| compound | functional | remark | formation energy [eV/atom] |
|---|---|---|---|
| amorphous antimony-selenium (20 at.% Sb and 80 at.% Se) | ML-r²SCAN+D3 | a learned potential made the glass | -0.01 |
| amorphous Mg0.48Si0.41Al0.11Ox | ML-r2SCAN meta-GGA | a learned potential made the glass | -2.95 |